compound  symmetry  theory  hole mass (along c) [m_e]
La2LuZnP3O9  P21/c  ML-DFT (r2SCAN)  1.54
LiCaLaTeO6  Pc  ML-DFT (r2SCAN)  5.8
AsFr2Li  Cmcm  ML-r2SCAN+rVV10  2.69
GdNO4  Aem2  ML-r2SCAN+rVV10  5.1
AgCaLaS3  Cmcm  ML-DFT (r2SCAN)  1.18
CClN3Y2  Cmmm  ML-DFT (r2SCAN)  0.64
In5AlF8  I-4  ML-DFT (r2SCAN)  5.7
ordered Mg0.8Cd0.2O  I4/m  ML-r2SCAN+U  1.35
CaMgO9Sr7  P-1  ML-DFT (r2SCAN)  1.99
SO2Br2  Fdd2  ML-r2SCAN+rVV10  7.6
NO4Y  Aem2  ML-r2SCAN+rVV10  4.8
RbK(BH4)2  R-3m  ML-DFT (r2SCAN)  4.9
CsF5HgSn  Imma  ML-DFT (r2SCAN)  2.78
ordered CaSi0.75Ge0.25O3  P3m1  ML-r2SCAN+U  4.7
AlGaCo2Bi4Te6O6  R3  ML-r2SCAN+U  2.27
Cl4Cs2Pt  P4/mmm  ML-r2SCAN+rVV10  11.9
Cu4GaO8  C2/m  ML-r2SCAN+U  4.6
CrF5Mn  C2/c  ML-r2SCAN+U  2.31
C8H6Cl2Cu2S4  P21/c  ML-r2SCAN+rVV10  4.8
ClF10LaMn2  R-3  ML-r2SCAN+U  11.3
Mg14NiO16V  P4/mmm  ML-r2SCAN+U  17.7
AgLi2NbS4  P-42m  ML-r2SCAN+rVV10  1.59
F5GaSr  Imma  ML-DFT (r2SCAN)  8.1
AgNaS  Ccce  ML-DFT (r2SCAN)  0.77
Ba7NiO46Ta14Te  P321  ML-r2SCAN+U  7.1
C4Cs2F2N4Ru  C2/c  ML-DFT (r2SCAN)  11.9
Na2O8P2Zr  C2/m  ML-DFT (r2SCAN)  5.1
Ca3O23Pd3Ta2Zn9  P-4  ML-DFT (r2SCAN)  5.1
Hg6S16Si7Te6  R3  ML-r2SCAN+rVV10  2.22
PaO(PO4)  C2/c  ML-DFT (r2SCAN)  1.18
Br6InRb3  P42/m  ML-r2SCAN+rVV10  6.9
C6FeLiN3O3  P21/m  ML-r2SCAN+rVV10  15.1